Machine-learning estimates, not calculations

Within ML-r²SCAN+rVV10, Fm-3m NaBr(100) on Cmce Ba5Sb4(100) is found to have a work of separation per unit area of 0.3 J/m2. NiMnSb(111) grown on Ba₂BiSbO₆(0001) was studied in ML-r²SCAN+rVV10 (remark: this method failed a lab check: work of separation), where its work of separation per unit area equals 1.9 J/m2. Co₂AlSi₂(112̄0) grown on CdZnTe₂(001) [zincblende (100)] was studied in ML-r²SCAN+rVV10 (remark: this method failed a lab check: work of separation), where its work of separation per unit area equals 0.9 J/m2. Mo₅Si₃(100) grown on ScSi(010) was studied in ML-r²SCAN+rVV10, where its work of separation per unit area equals 3 J/m2.